Learned estimates of DFT results for possibly hypothetical materials (not first-principles results)

| Formula | Method | Remark | Density (d) [g/cc] |
|---|---|---|---|
| amorphous Ag44Ga40Sn16 oxide | ML-r²SCAN+rVV10 | a learned potential made the glass | 6.44 |